{"formula": "BaCd2Sb2", "sg": "I41/amd, #141", "xc": "ML-DFT (r2SCAN)", "bulk modulus [GPa]": 34.0}
{"formula": "LiCdBi", "sg": "Pnma", "case": "(100) surface", "xc": "ML-DFT (r2SCAN)", "surface energy [J/m2]": 0.33}
{"formula": "AlMnZn6", "sg": "P4/mmm, #123", "xc": "ML-DFT-PBEsol", "phonon-limited resistivity at 300 K [μΩ cm]": 14.5}
{"formula": "junction between ZnCdS (Zn content 81.25%) and AlAs (substrate: In0.8125Al0.1875As(001))", "xc": "ML-HSE06 + SOC", "remark": "this method failed a lab check", "hole barrier from the first layer into the second [eV]": -0.78}
{"formula": "Sc2YMg2Si3O11N", "sg": "I-4, #82", "xc": "ML-DFT (r2SCAN)", "bulk modulus [GPa]": 173}
{"formula": "GeS2", "sg": "P3121", "case": "at 300 K", "xc": "ML-r2SCAN+rVV10", "isotopically pure lattice thermal conductivity [W/(m K)]": 4.8}
{"formula": "Y4Fe2ReTe10 (010) surface", "sg": "P-1, #2", "case": "from the bulk band edges", "xc": "ML-hybrid DFT (HSE06)", "ionization energy [eV]": 5.06}
{"formula": "glassy SiBaMgOxNy (Si:Ba:Mg = 75:16:9, O:N = 92:8)", "xc": "ML-DFT (r2SCAN)", "remark": "a learned potential made the glass", "static dielectric constant": 6.78}